Properties predicted by machine learning for materials that may not exist (not calculations):

Task: estimate the ML-r²SCAN result for trigonal Ta₂Ru₃Zn in P-3m1.
Answer: plasma frequency ωp 2.0 eV

Q: What does ML-r²SCAN+rVV10 give for monoclinic Pd₂VSe₆ in C2/m?
A: The plasma frequency ωp is 1.8 eV.

Q: What does ML-r²SCAN give for tetragonal MgPt₉In₂ in P4/mmm?
A: The plasma frequency ωp is 4.7 eV.

Task: estimate the ML-r²SCAN result for hexagonal Hf₃Cu₇As₄ in P6₃/mmc.
Answer: plasma frequency ωp 2.8 eV